Estimated by a model fitted to DFT

{"formula": "m-HfO2", "case": "strontium–sodium complex (Sr_Hf–Na_Hf)", "xc": "estimated DFT-HSE06", "remark": "shallow levels aren't counted", "transition level ε(3-/5-) measured from the VBM [eV]": 2.54}